# Learned estimates of DFT results (not simulated directly)

Hg3Al2Se6 (space group C2) was studied in ML-r2SCAN and PBEsol+U, where its εs equals 16.4.
WSi2N4 monolayer/Nb (110) was studied in ML-r2SCAN+rVV10, where its rigid work of separation equals 0.46 J/m^2.
Within ML-r2SCAN+rVV10 with HSE06 band edges, P6/mmm SrPd5(10-10) on C2/c ZnSiO3(100) (remark: this method failed a lab check) is found to have a Schottky barrier Φn of 1.60 eV.
Within ML-DFT-r2SCAN, the (121) Ca8HfGe7O24 surface (space group I4/m) is found to have a surface energy per unit area of 1.39 J/m^2.